ML-r²SCAN+rVV10 gives YScTl$_{2}$As$_{2}$P$_{2}$S$_{14}$ [Pm] a valence-band hole effective mass of 2.29 m_0. an ML model of a calculation of effective masses (r²SCAN on HSE06's structure, without spin-orbit coupling) predicts that Sc$_{4}$Ge$_{3}$O$_{12}$ [P$\bar{1}$] has a direction-averaged hole mass of 6.2 m_0. ML-r²SCAN+U predicts that CuTlCrO4 [P4122] has a valence-band hole effective mass of 4.8 m_0. ML-r²SCAN+U predicts that Na$_{2}$CoF$_{5}$ [P2$_{1}$/c] has a valence-band hole effective mass of 30.4 m_0.